Estimates, from a fitted model

Columns: ML-estimated a lattice parameter [Å]; ML-estimated total thermal conductivity [W/(m K)]; ML-estimated bulk modulus [GPa]
SmScTl (P-62m) 6.76 2.3 63
FeGdRu (F-43m) 7.08 11 126
Cs2SCl6 (Fm-3m) 10.41 0.67 13.4
LiYTl2Br6 (Fm-3m) 9.82 0.37 17.9
Ca2CoBr2O2 (I4/mmm) 3.894 3.1 46.5
LuLa5 (P6/mmm) 4.479 10 30.1
Eu2ErNbO6 (Fm-3m) 7.02 2.2 135
Cs2NaGaBr6 (Fm-3m) 10.85 0.53 17.3